Values estimated by a neural network for possibly hypothetical materials (not simulated directly)

ML-r2SCAN+rVV10 shifted to the HSE06 gap run on C11H10BrCuN3O2 (P-1, #2) finished: refractive index n (λ = 589 nm) = 1.88
ML-r2SCAN+rVV10 shifted to the HSE06 gap run on BaSr3Al4Ga12Te28 (Pc, #7) finished: refractive index n (λ = 589 nm) = 3.25
ML-r2SCAN+rVV10 shifted to the HSE06 gap run on KTl2LaCl6 (P21/c, #14) finished: refractive index n (λ = 589 nm) = 1.84
ML-r2SCAN+rVV10 shifted to the HSE06 gap run on C6H8Br2O6 (C2/c) finished: refractive index n (λ = 589 nm) = 1.71
ML-r2SCAN shifted to the HSE06 gap run on Tl2Sn(AgH2)6 (P-3, #147) finished: refractive index n (λ = 589 nm) = 2.72
ML-r2SCAN+rVV10 shifted to the HSE06 gap run on NaLi2Lu2H10Cl5 (I-4, #82) finished: refractive index n (λ = 589 nm) = 1.81
ML-r2SCAN shifted to the HSE06 gap run on Rb5UO6 (C2/m) finished: refractive index n (λ = 589 nm) = 1.82
ML-r2SCAN+rVV10 shifted to the HSE06 gap run on Tl2Bi2US6 (C2/m, #12) finished: refractive index n (λ = 589 nm) = 2.96